Estimates, from a fitted model

The ML-estimated band gap of Ca$_3$Cd$_2$Cl$_2$Te$_4$ is usually quoted as 2.6 electron-volts. The ML-estimated band gap of GdEr$_{0.4}$Tm$_{0.6}$V$_2$O$_8$ is usually quoted as 3.7 electron-volts.